Estimates for ideal, clean interfaces

Pm-3m SrMg(110) on P-4m2 AlGaAs2(100) [zincblende (110)] by surrogate r²SCAN+rVV10 (remark: this method failed a lab check: work of separation) -> work of separation 1.81 J/m²
Cmcm ScGe2(021) on Fm-3m Ag(111) by surrogate r²SCAN+rVV10 -> work of separation 1.88 J/m²
Fm-3m CoSi2(111) on P63/m Si3N4(0001) by surrogate r²SCAN+rVV10 (remark: this method failed a lab check: work of separation) -> work of separation 3.47 J/m²
Pm-3m LaAlO3 (110) with a P-31m Ta2N (10-10) overlayer by surrogate r²SCAN+rVV10 (remark: this method failed a lab check: work of separation) -> work of separation 2.25 J/m²
F-43m AgI (111)B with a P6_3/mmc Be (0001) overlayer by surrogate r²SCAN+rVV10 (remark: this method failed a lab check: work of separation) -> work of separation 0.47 J/m²
Pnma SrZrO3 (010) with a Pnnm FeP2 (101) overlayer by surrogate r²SCAN+rVV10 -> work of separation 1.79 J/m²
P3_121 BeF2 (10-11) with a P-62m Pd2Si (10-10) overlayer by surrogate r²SCAN+rVV10 (remark: this method failed a lab check: work of separation) -> work of separation 0.51 J/m²
F-43m TiPtSn (110) with a C222_1 BaNb2O6 (010) overlayer by surrogate r²SCAN+rVV10 -> work of separation 1.51 J/m²
Fm-3m NbC (100) with a Pm-3m YMg (100) overlayer by surrogate r²SCAN+rVV10 -> work of separation 2.33 J/m²
P4_2/mnm MoO2 (100) with a Pm-3m NbIr3 (100) overlayer by surrogate r²SCAN+rVV10 -> work of separation 2.97 J/m²
P-4m2 HgCdTe2(001) [zincblende (100)] on P4/nmm BaHBr(001) by surrogate r²SCAN+rVV10 -> work of separation 0.41 J/m²
R-3m Bi2Se3 (0001) with a P6/mmm YbSi2 (10-11) overlayer by surrogate r²SCAN+rVV10 (remark: this method failed a lab check: work of separation) -> work of separation 0.54 J/m²